Values estimated by a neural network for possibly hypothetical materials.

With ML-r²SCAN+rVV10 with HSE06 band edges, we obtain for a monoclinic TaON(100)/trigonal SiO<sub>2</sub>(01-11) stack a band offset VBM(TaON) − VBM(SiO<sub>2</sub>) of 1.6 eV.